ML-r2SCAN+rVV10 with HSE06 band edges gives Ti substituting for Al (Ti_Al) in hexagonal aluminum arsenide (AlAs) (#186) (remark: further charges may be stable) an ε(+1/0) − Ev of 0.73 eV. ML-PBE0 predicts that Na substituting for Ca (Na_Ca) in cubic calcium fluoride (remark: further charges may be stable) has an ε(+1/0) − Ev of 1.23 eV. ML-DD-RSH-CAM predicts that a Be-on-Y antisite defect (Be_Y) in monoclinic Be₄Fr₂HgO₁₂Y₄ (#8) (remark: further charges may be stable) has an ε(+1/0) − Ev of 1.36 eV. ML-r2SCAN with HSE06 band edges predicts that Te substituting for Br (Te_Br) in orthorhombic BrO₄Y₃ (#63) (remark: further charges may be stable) has an ε(+1/0) − Ev of 1.08 eV. ML-DD-RSH-CAM predicts that Ce substituting for In (Ce_In) in triclinic InLi₂Se₄Y (#2) (remark: further charges may be stable) has an ε(+1/0) − Ev of 0.95 eV. ML-DFT-HSE06 gives Cl substituting for O (Cl_O) in rhombohedral tristrontium tungstate (Sr₃WO₆) (#148) (remark: further charges may be stable) an ε(+1/0) − Ev of 3.79 eV. ML-r2SCAN with HSE06 band edges predicts that Se vacancy in SrSe3 (P-421m) (remark: further charges may be stable) has an ε(+1/0) − Ev of 0.29 eV. ML-r2SCAN with HSE06 band edges predicts that H at an interstitial site (Hᵢ) in monoclinic O₃Rb₂Zn₂ (#5) (remark: further charges may be stable) has an ε(+1/0) − Ev of 2.89 eV. ML-DFT-HSE06 predicts that an O-site vacancy (V_O) in triclinic O₈Se₃Sr₂ (#2) (remark: further charges may be stable) has an ε(+1/0) − Ev of 2.07 eV. ML-DD-RSH-CAM predicts that interstitial Mg (Mgᵢ) in trigonal Mg₂N₂Sr (#164) (remark: further charges may be stable) has an ε(+1/0) − Ev of 3.39 eV. ML-DFT-HSE06 predicts that C on S's site in Al4(Te2S6)3 (C2) (remark: further charges may be stable) has an ε(+1/0) − Ev of 0.82 eV. ML-r2SCAN with HSE06 band edges gives Tb substituting for Cd (Tb_Cd) in tetragonal cadmium silicon arsenide (CdSiAs₂) (#122) (remark: further charges may be stable; 4f levels left out) an ε(+1/0) − Ev of 1.43 eV. ML-DD-RSH-CAM predicts that interstitial H in La2MoO6 (I41/acd) (remark: further charges may be stable) has an ε(+1/0) − Ev of 3.80 eV. ML-DFT-HSE06 predicts that vanadium substituting for Mg in MgSe₄Y₂ spinel (remark: further charges may be stable) has an ε(+1/0) − Ev of 1.12 eV. ML-r2SCAN with HSE06 band edges predicts that Si substituting for Ga (Si_Ga) in orthorhombic lanthanum gallate (LaGaO₃) (#62) (remark: further charges may be stable) has an ε(+1/0) − Ev of 5.43 eV. ML-r2SCAN with HSE06 band edges predicts that K substituting for Ba (K_Ba) in monoclinic Ba₂O₃Zn (#15) (remark: further charges may be stable) has an ε(+1/0) − Ev of 0.30 eV. ML-DFT-HSE06 predicts that F substituting for O (F_O) in triclinic ordered Hf₀.₅Zr₀.₅O₂ (#2) (remark: further charges may be stable) has an ε(+1/0) − Ev of 5.03 eV. ML-DFT-HSE06 predicts that interstitial O (Oᵢ) in triclinic FeO₈S₂ (#1) (remark: further charges may be stable) has an ε(+1/0) − Ev of 1.02 eV. ML-DFT-HSE06 predicts that F substituting for S (F_S) in rhombohedral ordered CdTe₀.₂S₀.₈ (#160) (remark: further charges may be stable) has an ε(+1/0) − Ev of 0.89 eV. ML-DD-RSH-CAM gives Cd vacancy in CaCdF4 (P4/mmm) (remark: further charges may be stable) an ε(+1/0) − Ev of 2.53 eV. ML-DD-RSH-CAM predicts that a N-on-Pt antisite defect (N_Pt) in tetragonal zinc tetracyanoplatinate (ZnPt(CN)₄) (#132) (remark: further charges may be stable) has an ε(+1/0) − Ev of 2.37 eV. ML-DFT-HSE06 gives Ti substituting for F (Ti_F) in orthorhombic barium hexafluoroplatinate(IV) (BaPtF₆) (#67) (remark: further charges may be stable) an ε(+1/0) − Ev of 2.09 eV. ML-DFT-HSE06 gives Li substituting for O (Li_O) in orthorhombic HN₂O₂PRa₂ (#19) (remark: further charges may be stable) an ε(+1/0) − Ev of 2.68 eV. ML-DFT-HSE06 gives Zr on Sc's site in GdSc(BO3)2 (R-3) (remark: further charges may be stable) an ε(+1/0) − Ev of 5.40 eV. ML-r2SCAN with HSE06 band edges predicts that C substituting for N (C_N) in orthorhombic Ge₂N₂O (#36) (remark: further charges may be stable) has an ε(+1/0) − Ev of 0.60 eV. ML-r2SCAN with HSE06 band edges gives a Hg-on-Ag antisite defect (Hg_Ag) in monoclinic Ag₂GeHgS₄ (#7) (remark: further charges may be stable) an ε(+1/0) − Ev of 1.54 eV. ML-DFT-HSE06 predicts that Zr on Sm's site in NaSmSe2 (R-3m) (remark: further charges may be stable; 4f levels left out) has an ε(+1/0) − Ev of 2.08 eV. ML-DFT-HSE06 gives Al substituting for Mg (Al_Mg) in tetragonal barium magnesium disilicate (remark: further charges may be stable) an ε(+1/0) − Ev of 6.04 eV. ML-r2SCAN with HSE06 band edges predicts that C substituting for O (C_O) in cubic strontium scandate (SrSc₂O₄) (#227) (remark: further charges may be stable) has an ε(+1/0) − Ev of 2.69 eV. ML-DFT-HSE06 predicts that Bi vacancy in Sr2CaBi2 (Cmc21) (remark: further charges may be stable) has an ε(+1/0) − Ev of 1.25 eV. ML-DFT-HSE06 gives a dysprosium dopant on a copper site in Cu2CdSiTe2S2 (Fmm2) (remark: further charges may be stable; 4f levels left out) an ε(+1/0) − Ev of 1.07 eV. ML-r2SCAN+rVV10 with HSE06 band edges predicts that Fe substituting for Mg (Fe_Mg) in tetragonal ordered Mg₀.₂₅Hg₀.₅Cd₀.₂₅Te (#121) (remark: further charges may be stable) has an ε(+1/0) − Ev of 0.40 eV.